# Estimates from a network trained on simulations for materials that may not exist (not simulated directly)

With ML-HSE06 + SOC, we obtain for the InAlP (In fraction 0.8125)/GaAsSb (Sb fraction 0.25) interface on a (001) GaAs substrate (remark: this method failed a lab check) an electron barrier from the first layer into the second of -0.09 eV.

With ML-HSE06 + SOC, we obtain for the GaAs0.4375P0.0625Sb0.5/Hg0.0625Zn0.25Cd0.6875S0.0625Se0.9375 interface on a (001) InP substrate (remark: this method failed a lab check) an electron barrier from the first layer into the second of -0.50 eV.

Calculations on the ZnCdSe (Zn fraction 0.875)/InGaP (In fraction 0.625) interface on a (110) Ge substrate with ML-HSE06 + SOC (remark: this method failed a lab check) yield an electron barrier from the first layer into the second of 0.05 eV.

With ML-HSE06 + SOC, we obtain for the AlGaAs (Al fraction 0.1875)/InGaP (In fraction 0.625) interface on a (001) AlAs0.9375P0.0625 substrate (remark: this method failed a lab check) an electron barrier from the first layer into the second of -0.10 eV.

Calculations on CdS0.375Se0.625/GaSb on Zn0.5625Mg0.4375Te(001) with ML-HSE06 + SOC (remark: this method failed a lab check) yield an electron barrier from the first layer into the second of 0.53 eV.

With ML-HSE06 + SOC, we obtain for the GaSb/GaAsSb (Sb fraction 0.9375) interface on a (001) InP0.75Sb0.25 substrate (remark: this method failed a lab check) an electron barrier from the first layer into the second of -0.10 eV.

With ML-HSE06 + SOC, we obtain for GaAs0.4375Sb0.5625/In0.3125Al0.5625Ga0.125As0.3125P0.6875 on GaAs(001) (remark: this method failed a lab check) an electron barrier from the first layer into the second of -0.05 eV.

Calculations on the In0.3125Al0.625Ga0.0625P/In0.4375Al0.25Ga0.3125As0.125P0.875 interface on a (001) GaAs substrate with ML-HSE06 + SOC (remark: this method failed a lab check) yield an electron barrier from the first layer into the second of 0.26 eV.

With ML-HSE06 + SOC, we obtain for AlAs/In0.25Ga0.75As0.6875P0.3125 on GaAs(001) (remark: this method failed a lab check) an electron barrier from the first layer into the second of -0.16 eV.

With ML-HSE06 + SOC, we obtain for AlAs0.8125P0.1875/GaAs0.5625P0.4375 on Al0.8125Ga0.1875P(110) (remark: this method failed a lab check) an electron barrier from the first layer into the second of 0.56 eV.

With ML-HSE06 + SOC, we obtain for the AlGaP (Al fraction 0.75)/In0.5Al0.3125Ga0.1875P interface on a (001) GaAs substrate (remark: this method failed a lab check) an electron barrier from the first layer into the second of 0.43 eV.

With ML-HSE06 + SOC, we obtain for In0.375Ga0.625As0.3125P0.6875/GaAs on GaP(001) (remark: this method failed a lab check) an electron barrier from the first layer into the second of 0.08 eV.

With ML-HSE06 + SOC, we obtain for AlSb/Al0.6875Ga0.3125As0.75Sb0.25 on GaSb(001) (remark: this method failed a lab check) an electron barrier from the first layer into the second of -0.49 eV.

With ML-HSE06 + SOC, we obtain for ZnSe0.6875Te0.3125/Al0.75Ga0.25As on GaAs(001) (remark: this method failed a lab check) an electron barrier from the first layer into the second of 0.14 eV.

Calculations on the In0.3125Ga0.6875As0.1875Sb0.8125/In0.6875Al0.125Ga0.1875As interface on a (001) AlAs0.375Sb0.625 substrate with ML-HSE06 + SOC (remark: this method failed a lab check) yield an electron barrier from the first layer into the second of -0.47 eV.

Calculations on the InGaAs (In fraction 0.375)/In0.5625Ga0.4375As0.5Sb0.5 interface on a (001) InP substrate with ML-HSE06 + SOC (remark: this method failed a lab check) yield an electron barrier from the first layer into the second of 0.26 eV.

Calculations on GaSb/AlAs0.75Sb0.25 on GaAs(001) with ML-HSE06 + SOC (remark: this method failed a lab check) yield an electron barrier from the first layer into the second of -0.16 eV.

With ML-HSE06 + SOC, we obtain for the AlGaN (Al fraction 0.375)/InAlN (In fraction 0.375) interface on a (0001) GaN substrate (remark: this method failed a lab check) an electron barrier from the first layer into the second of -0.84 eV.

With ML-HSE06 + SOC, we obtain for the In0.3125Al0.0625Ga0.625P/In0.4375Al0.4375Ga0.125As interface on a (001) GaAs substrate (remark: this method failed a lab check) an electron barrier from the first layer into the second of -0.22 eV.

With ML-HSE06 + SOC, we obtain for the SiGe (Ge fraction 0.625)/InGaAs (In fraction 0.125) interface on a (110) GaP substrate (remark: this method failed a lab check) an electron barrier from the first layer into the second of 0.11 eV.

With ML-HSE06 + SOC, we obtain for the In0.4375Al0.1875Ga0.375As0.25P0.75/AlAs interface on a (001) AlAs substrate (remark: this method failed a lab check) an electron barrier from the first layer into the second of -0.07 eV.

Calculations on the In0.3125Ga0.6875As0.5625P0.4375/Zn0.3125Mg0.6875S0.625Se0.375 interface on a (001) GaAs substrate with ML-HSE06 + SOC (remark: this method failed a lab check) yield an electron barrier from the first layer into the second of 0.42 eV.

Calculations on the InGaAs (In fraction 0.25)/In0.6875Al0.25Ga0.0625As0.9375P0.0625 interface on a (001) Ge substrate with ML-HSE06 + SOC (remark: this method failed a lab check) yield an electron barrier from the first layer into the second of 0.05 eV.

With ML-HSE06 + SOC, we obtain for Si0.59375Ge0.28125Sn0.125/Si0.21875Ge0.78125 on GaAs(110) (remark: this method failed a lab check) an electron barrier from the first layer into the second of 0.18 eV.

Calculations on the In0.25Ga0.75As0.625P0.375/AlP interface on a (001) GaAs substrate with ML-HSE06 + SOC (remark: this method failed a lab check) yield an electron barrier from the first layer into the second of -0.30 eV.

With ML-HSE06 + SOC, we obtain for the ZnSTe (Te fraction 0.375)/ZnSSe (Se fraction 0.625) interface on a (110) Al0.9375Ga0.0625P substrate (remark: this method failed a lab check) an electron barrier from the first layer into the second of -0.06 eV.

Calculations on the AlGaAs (Al fraction 0.0625)/In0.5Al0.0625Ga0.4375As interface on a (110) InP substrate with ML-HSE06 + SOC (remark: this method failed a lab check) yield an electron barrier from the first layer into the second of 0.00 eV.

Calculations on the GaAs/SiGe (Ge fraction 0.03125) interface on a (001) GaAs substrate with ML-HSE06 + SOC (remark: this method failed a lab check) yield an electron barrier from the first layer into the second of -0.61 eV.

Calculations on Ge/GaAs0.6875Sb0.3125 on InP(001) with ML-HSE06 + SOC (remark: this method failed a lab check) yield an electron barrier from the first layer into the second of 0.15 eV.

Calculations on the InGaAs (In fraction 0.75)/InP interface on a (110) InP substrate with ML-HSE06 + SOC (remark: this method failed a lab check) yield an electron barrier from the first layer into the second of 0.37 eV.

With ML-HSE06 + SOC, we obtain for InAs/In0.3125Al0.6875As0.5625Sb0.4375 on GaAs(001) (remark: this method failed a lab check) an electron barrier from the first layer into the second of 0.79 eV.

Calculations on the GeSn (Sn fraction 0.125)/SiGe (Ge fraction 0.5625) interface on a (110) Si0.5Ge0.5 substrate with ML-HSE06 + SOC (remark: this method failed a lab check) yield an electron barrier from the first layer into the second of 0.23 eV.